Calculated results with some random noise added

| Compound | Symmetry | System | Theory | Remark | Result |
|---|---|---|---|---|---|
| alpha-quartz O2Si | P3_221, trigonal | Sn_{Si}–F_{O} | approximate HSE06 hybrid DFT | the host may rearrange around F_O(0) | Eb (F_{O} (q = 0) + Sn_{Si} (q = 0) ⇌ (F_{O}–Sn_{Si}) (q = 0), energy released on pairing) 1.95 eV |
| diamond cubic Si | - | Mn_{i}–Au_{Si} | approximate HSE06 hybrid DFT | Au_Si–Mn_i(+2) may not be converged; at or just beyond a band edge in HSE06 | (+/2+) charge transition level above the VBM -0.71 eV |
| bixbyite O3Sc2 | - | Ti interstitial migration, +4 charge state | approximate r2SCAN meta-GGA | r2SCAN's barrier changed by -0.44 eV from the smaller supercell to the larger, so it may not be converged in the cell's size; In r2SCAN a form with the displaced host atom further from the guest, or the host further rearranged, lies up to 0.1 eV below the lowest compact form | migration barrier for 3D diffusion 1.59 eV |
| C-type O3Y2 | - | F_{O}–Al_{Y} | approximate HSE06 hybrid DFT | - | Eb (Al_{Y} (q = 0) + F_{O} (q = -1) ⇌ (Al_{Y}–F_{O}) (q = -1), energy released on pairing) 0.56 eV |
| O4SiZr | I4_1/amd, tetragonal | P_{Si}–N_{O} | approximate HSE06 hybrid DFT | N_O–P_Si(+5) may not be converged; the host may rearrange around N_O–P_Si(+3); the host may rearrange around N_O–P_Si(+5) | (3+/5+) charge transition level above the VBM 1.38 eV |
| ordered Hf0.5Zr0.5O2 | Pc, monoclinic | La_{Hf}–C_{O}, alloy with ordered site occupancy | approximate HSE06 hybrid DFT | - | Eb (C_{O} (q = 0) + La_{Hf} (q = -1) ⇌ (C_{O}–La_{Hf}) (q = -1), energy released on pairing) 0.8 eV |
| monoclinic Ga2O3 | - | S_{O}–N_{O} | approximate HSE06 hybrid DFT | - | (−/+) charge transition level above the VBM 3.04 eV |
| 4H-CSi | - | defect pair of vanadium at the Si position and S at the C position | approximate HSE06 hybrid DFT | - | (2+/3+) charge transition level above the VBM 0.07 eV |
| Ge-I | - | V_{Ge}–C_{Ge} | approximate HSE06 hybrid DFT | - | Eb (EF at the CBM, energy released on pairing) -0.09 eV |
| wurtzite OZn | - | P interstitial migration, +3 charge state | approximate r2SCAN meta-GGA | In r2SCAN a form with the displaced host atom further from the guest, or the host further rearranged, lies up to 0.3 eV below the lowest compact form; At the lowest form or the saddle a carrier is only weakly bound, and spreads over much of the supercell | Em in the (0 0 1) plane 1.21 eV |
| zinc-blende SZn | - | B interstitial migration, -1 charge state | approximate HSE06 hybrid DFT | - | migration barrier for 3D diffusion 1.08 eV |
| θ-Al2O3 | C2/m | Hf on Al's site next to a vacancy of Al | approximate HSE06 hybrid DFT | - | (2−/−) charge transition level above the VBM 2.18 eV |
| GaInO4Zn | P2/m, monoclinic | V_{O}–Sn_{In}, alloy with ordered site occupancy | approximate HSE06 hybrid DFT | - | Eb (Sn_{In} (q = +1) + V_{O} (q = 0) ⇌ (Sn_{In}–V_{O}) (q = +1), energy released on pairing) 0.15 eV |
| rock-salt NZr | - | migration of the Ag_{Zr}–V_{Zr} pair | approximate r2SCAN meta-GGA | - | migration barrier for 3D diffusion 3.31 eV |
| wurtzite AlN | - | Zr_{Al}–Si_{Al} | approximate HSE06 hybrid DFT | the host may rearrange around Si_Al–Zr_Al(-1) | (−/0) charge transition level above the VBM 5.42 eV |
| hafnon (HfO4Si) | - | Y_{Hf}–F_{O} | approximate HSE06 hybrid DFT | - | Eb (neutral pair from neutral constituents, energy released on pairing) 7.56 eV |